Machine-learning estimates, not calculations

| formula | space group | case | theory | remark | result |
|---|---|---|---|---|---|
| wurtzite GaN | P63mc | Re in place of one Ga atom paired with a missing Ga atom | ML-HSE06 | - | energy lowering upon pairing, Re_Ga(+2) + v_Ga(0) → Re_Ga–v_Ga(+2) 1.51 eV |
| HfZrO4 | Pc | P on O's site next to Ti on Hf's site, an ordered alloy | ML-HSE06 | - | binding energy associated with P_O(+3) + Ti_Hf(0) → P_O–Ti_Hf(+3) 1.5 eV |
| α-quartz SiO2 | - | Cu_i defect as a nearest neighbour of Na at an interstitial site | surrogate HSE06 | - | charge-neutral pair binding energy 3.96 eV |
| zinc-blende InP | - | As occupying one In site and the Fe_In substitutional defect side by side | ML-estimated HSE06 | shallow levels aren't counted | depth of the +1/0 level below the CBM 0.48 eV |
| polar orthorhombic HfO2 | - | Ti_Hf-Cr_i pair | ML-predicted HSE06 | - | complex binding energy for total charge +1 0.55 eV |
| zinc-blende ZnSe | - | complex of substitutional tantalum on the zinc sublattice and tellurium on the selenium site | ML-HSE06 | shallow levels aren't counted | position of the +1/0 level above the VBM 2.18 eV |
| SiGe, ordered as zinc blende (the real alloy is random) | - | C on Si's site next to interstitial Cu | estimated HSE06 | shallow levels aren't counted | position of the +1/0 level above the VBM 0.83 eV |
| SiC | P63mc | Sn_C + V_C complex [-2], 4H | ML-predicted HSE06 | - | migration barrier 4.45 eV |
| bixbyite In2O3 | - | complex of bromine at an oxygen site and a P_In substitution | ML-predicted HSE06 | shallow levels aren't counted | transition level above valence band (+3/+1) 1.94 eV |
| alpha-Al2O3 | R-3c | P on Al's site next to interstitial H | surrogate HSE06 | - | energy released by the reaction P_Al(0) + H_i(+1) → P_Al–H_i(+1) 1.81 eV |
| InGaZnO4 | P2/m | complex of the Na-on-Zn substitution and the Si_Ga substitutional defect at nearest-neighbour separation, an ordered alloy | ML-predicted HSE06 | - | binding energy for Na_Zn(-1) + Si_Ga(+1) → Na_Zn–Si_Ga(0) 0.53 eV |
| GeO2 | - | Mn interstitial, q = 0, α-quartz | ML-HSE06 | - | migration barrier 0.42 eV |